Machine-learning estimates, not calculations

corundum (Al2O3), Mn on the Al sublattice as a nearest neighbour of one Be atom in an interstitial position
functional: ML-HSE06
binding energy (Fermi level at mid-gap): 1.48 eV

4H-SiC (P63mc), nearest-neighbor pair of sulfur on the silicon site and a sulfur atom occupying a carbon site
functional: estimated HSE06
association energy for S_C(0) + S_Si(0) → S_C–S_Si(0): 1.82 eV

monoclinic HfO2, nearest-neighbor pair of Mn on the Hf site and a Ba_Hf substitution
functional: surrogate HSE06
defect-pair binding energy for Ba_Hf(-2) + Mn_Hf(-1) → Ba_Hf–Mn_Hf(-3): 0.3 eV

α-quartz SiO2, interstitial Cu next to interstitial O
functional: ML-estimated HSE06
pair binding energy at total charge +1: 1.15 eV

zinc-blende BAs, Si_As-N_i pair
functional: ML-estimated HSE06
complex binding energy for total charge -2: -0.35 eV

monoclinic ZrO2, Sn on the Zr sublattice as a nearest neighbour of P substituting for Zr
functional: ML-predicted HSE06
binding energy in the neutral charge state: 0.43 eV

anatase TiO2 (I41/amd), C on O's site next to Sc on Ti's site
functional: estimated HSE06
neutral complex dissociation energy: 2.67 eV

InGaZnO4 (P2/m), complex of Al replacing an In atom and Hf substituting for In, an ordered alloy
functional: surrogate HSE06
binding energy for all-neutral constituents: 0.09 eV

β-Si3N4, P occupying one Si site and Ta occupying one Si site on neighbouring sites
functional: estimated HSE06
association energy for P_Si(-1) + Ta_Si(-1) → P_Si–Ta_Si(-2): 1.54 eV

SiGe, ordered as zinc blende (the real alloy is random), Ga at a Si site paired with substitutional O on the Si sublattice
functional: ML-estimated HSE06
binding energy associated with Ga_Si(-1) + O_Si(+2) → Ga_Si–O_Si(+1): 0.72 eV

C (Fd-3m), interstitial C atom next to one K atom in an interstitial position
functional: ML-predicted HSE06
pair binding energy (C_i(0) + K_i(+1) → C_i–K_i(+1)): 1.39 eV

wurtzite GaN, Be_i defect with an interstitial Ni atom as its nearest neighbour
functional: ML-predicted HSE06
binding energy (positive if they attract) (Be_i(+2) + Ni_i(0) + 2 e⁻ → Be_i–Ni_i(0)): 0.67 eV